{"formula": "SrPTe3", "sg": "P21/c", "case": "N on P's site, in the growth that favours it most", "xc": "ML-r2SCAN+rVV10 with HSE06 band edges", "remark": "further charges may be stable", "charge-state +2 formation energy (E_F at the VB maximum) [eV]": 2.30}
{"formula": "Ag2 Be1 Ge1 S4", "sg": "I-4, #82", "case": "Ge antisite on the S site, growth conditions giving the lowest defect formation energy", "xc": "ML-r2SCAN with HSE06 band edges", "remark": "further charges may be stable", "charge-state +2 formation energy (E_F at the VB maximum) [eV]": 1.11}
{"formula": "GaV3O9", "sg": "C2/c", "case": "Ga vacancy, in the growth that favours it most", "xc": "ML-r2SCAN with HSE06 band edges", "remark": "further charges may be stable", "charge-state +2 formation energy (E_F at the VB maximum) [eV]": 2.06}
{"formula": "O5 Si1 Sr3", "sg": "P4/ncc, #130", "case": "missing Si atom, growth conditions giving the lowest defect formation energy", "xc": "ML-r2SCAN with HSE06 band edges", "remark": "further charges may be stable", "charge-state +2 formation energy (E_F at the VB maximum) [eV]": 2.05}
{"formula": "Ac1 C1 O3", "sg": "Pnma, #62", "case": "interstitial Hf atom, growth conditions giving the lowest defect formation energy", "xc": "ML-r2SCAN with HSE06 band edges", "remark": "further charges may be stable", "charge-state +2 formation energy (E_F at the VB maximum) [eV]": 0.18}
{"formula": "MnIn2Sn2O9 (manganese indium tin oxide)", "sg": "P21/m, #11", "case": "Cr dopant on a Sn site, growth conditions giving the lowest defect formation energy", "xc": "ML-r2SCAN with HSE06 band edges", "remark": "further charges may be stable", "charge-state +2 formation energy (E_F at the VB maximum) [eV]": -1.50}
{"formula": "PdAlPaO6", "sg": "P312", "case": "interstitial O, in the growth that favours it most", "xc": "ML-r2SCAN with HSE06 band edges", "remark": "further charges may be stable", "charge-state +2 formation energy (E_F at the VB maximum) [eV]": 1.99}
{"formula": "Y3ScO6", "sg": "R-3", "case": "C on O's site, in the growth that favours it most", "xc": "ML-r2SCAN with HSE06 band edges", "remark": "further charges may be stable", "charge-state +2 formation energy (E_F at the VB maximum) [eV]": -2.07}
{"formula": "In7GaAs8 (indium gallium arsenide)", "sg": "F-43m, #216", "case": "vanadium dopant on a Ga site, growth conditions giving the lowest defect formation energy", "xc": "ML-r2SCAN+rVV10 with HSE06 band edges", "remark": "further charges may be stable", "charge-state +2 formation energy (E_F at the VB maximum) [eV]": 1.52}
{"formula": "BaCa2(AsO4)2", "sg": "P21/c", "case": "Ca on Ba's site, in the growth that favours it most", "xc": "ML-r2SCAN with HSE06 band edges", "remark": "further charges may be stable", "charge-state +2 formation energy (E_F at the VB maximum) [eV]": -0.72}
{"formula": "Cu2InAlSe4", "sg": "I-42m", "case": "Se vacancy, in the growth that favours it most", "xc": "ML-r2SCAN with HSE06 band edges", "remark": "further charges may be stable", "charge-state +2 formation energy (E_F at the VB maximum) [eV]": 1.62}
{"formula": "O2 S1 Y2", "sg": "I4/mmm, #139", "case": "S self-interstitial, growth conditions giving the lowest defect formation energy", "xc": "ML-r2SCAN with HSE06 band edges", "remark": "further charges may be stable", "charge-state +2 formation energy (E_F at the VB maximum) [eV]": 1.05}